Na5Zn11FeS15 in P1, Na vacancy by ML-r2SCAN+rVV10 with HSE06 band edges (remark: further charges may be stable) -> acceptor ionization energy (1-/0) 0.6 eV
strontium zinc hydride (SrZnH4) in I41/a, No. 88, H(i) defect by ML-r2SCAN with HSE06 band edges (remark: further charges may be stable) -> acceptor ionization energy (1-/0) 2.7 eV